Approximate values from a learned model (not first-principles results)

With ML-r2SCAN+rVV10, we obtain for LaIn3Te4 [R-3m] an unscreened plasma frequency of 1.7 eV.

Calculations on Sr2ScO3Cl [I4mm] with ML-DFT-r2SCAN (remark: without LO-TO splitting) yield an ω_max(Γ) of 612 cm^-1.

Calculations on LiZnTiVN4 [I-4] (at 300 K) with ML-DFT-r2SCAN yield a monoisotopic lattice thermal conductivity of 21 W/m·K.

With ML-DFT-r2SCAN, we obtain for Sr2Pt3Ge [R-3m] a predicted VBM–CBM gap of 0.0 eV.

With ML-r2SCAN+rVV10, we obtain for a-Ca–Si–O (23 at.% Ca, 73 at.% Si and 4 at.% O, 2.374 g/cm3) (remark: a learned potential made the glass) a Young's modulus of 83 GPa.

With ML-DFT-r2SCAN, we obtain for the (001) surface plane of Rb2Pt(CO)4 [Imma] a specific surface energy of 0.2 J/m2.

Calculations on Te dissolved in Cu at 550 K with ML-DFT-r2SCAN yield a segregation free energy at grain boundaries (ΔF_seg) of -0.9 eV.

With ML-r2SCAN+rVV10, we obtain for amorphous B79Si21 oxide (remark: a learned potential made the glass) a Young's modulus of 32 GPa.

With an ML model of a dielectric-dependent hybrid+SOC, we obtain for a PbHfO3/Ba0.5Sr0.5Zr0.75Sn0.25O3 heterostructure, pseudomorphic on LaInO3(001) (remark: this method failed a lab check) a valence band offset ΔE_v (positive if lower in the second layer) of 1.2 eV.

With ML-r2SCAN on a learned potential's paths, we obtain for vacancy-mediated lutetium self-diffusion in Ba4Lu2O4(O2)3 [C2/m] (ion charge: 1, path: the easiest) a migration energy of 2.2 eV.

With ML-r2SCAN+rVV10, we obtain for orthorhombic NdRhO3(001) on top of tetragonal CaMoO4(101) (remark: this method failed a lab check) an ideal work of separation (W_sep) of 1.2 J/m2.

Calculations on HfCuAl2 [P4/mmm] with ML-DFT-r2SCAN yield an enthalpy of formation of -0.4 eV atom⁻¹.

Calculations on In-Zn-Ga-O glass (cation ratio In:Zn:Ga = 40:39:21) with ML-DFT-r2SCAN (remark: a learned potential made the glass) yield a dielectric constant κ (static) of 14.

With ML-DFT-r2SCAN, we obtain for La2Rh4Zn3 [Cmce] a bulk elastic modulus of 122 GPa.

With ML-DFT-r2SCAN, we obtain for the (0001) surface plane of SrMn6Ge6 [P6/mmm] a specific surface energy of 1.2 J/m2.

Calculations on Sr3ZnSb2O9 [P-3m1] with ML-DFT-r2SCAN yield an electron effective mass m* of 0.25 m_0.

With ML-r2SCAN+rVV10, we obtain for MgSeBi [P4/nmm] a modulus of rigidity of 18 GPa.

With ML-r2SCAN with HSE06 band edges, we obtain for the ZnS(110)–WP2 interface (remark: this method failed a lab check) an E_c − E_F at the interface of 1.6 eV.

Calculations on Tl(0001) on SiC(110) (zinc blende structure) with ML-r2SCAN+rVV10 (remark: this method failed a lab check) yield a separation work of 1.3 J/m2.

With ML-DFT-r2SCAN, we obtain for v_{C}^{×} in HfIn4C4 [P-3m1] (C-rich) an energy of formation of 0.0 eV.

With ML-r2SCAN+rVV10, we obtain for ML MoSi2N4/Pt(110) an ideal work of separation (unrelaxed) of 0.7 J/m2.

Calculations on W2Ni2Ru [I4/mmm] with ML-DFT-r2SCAN yield a predicted VBM–CBM gap of 0.0 eV.

Calculations on LaZn4 on InGaAs2(001) with ML-DFT-r2SCAN yield an interfacial energy per unit area (γ_int) of -0.4 J/m2.

With ML-DFT-r2SCAN, we obtain for amorphous Fe–Cr–Si–P alloy (46 at.% Fe, 14 at.% Cr, 12 at.% Si and 28 at.% P) (remark: a learned potential made the glass) a formation energy per atom (E_form) of -0.1 eV atom⁻¹.

Calculations on the (10-1) surface of STiF6 [P-1] (from the bulk band edges) with ML-r2SCAN+U yield an ionization potential (IP) of 8.0 eV.

With ML-DFT-r2SCAN, we obtain for Ti4Cd2O [C2/m] an enthalpy of formation of -0.8 eV atom⁻¹.

Calculations on the cubic CaF2(110)/monoclinic NdSe2(100) heterojunction with ML-r2SCAN+rVV10 with HSE06 band edges (remark: 4f levels left out) yield a valence band offset ΔE_v (positive if lower in the substrate) of -5.2 eV.

Calculations on BaCa7Mg4Sb16 [P-4m2] with ML-r2SCAN+rVV10 yield an enthalpy of formation of -0.8 eV atom⁻¹.

With ML-r2SCAN+U, we obtain for the (10-1) surface plane of CrSbF10 [P2_1/c] (from the bulk band edges) an ionization potential (IP) of 9.9 eV.

Calculations on Ba2ZrCr2In4Ga4 [Pmn2_1] with ML-DFT-r2SCAN yield a predicted VBM–CBM gap of 0.0 eV.

With ML-r2SCAN+rVV10, we obtain for monolayer GeS on Mo(111) an ideal work of separation (unrelaxed) of 4.5 J/m2.

Calculations on Fm-3m BaO(100) on P63/mmc LiNbO2(0001) with ML-r2SCAN+rVV10 with HSE06 band edges yield a valence band offset ΔE_v (positive if lower in the substrate) of -2.0 eV.